formula; space group; functional; universal anisotropy index (5G_V/G_R + K_V/K_R − 6)
Nb2Zr; P6_3/mmc, no. 194; ML-r2SCAN; 0.231
HLi11N4; P6_3mc, no. 186; ML-r2SCAN; 0.188
CsBaB3Te6; P321; ML-r2SCAN; 1.30
Ag16Au4Ca2La; P-3m1, no. 164; ML-r2SCAN; 0.45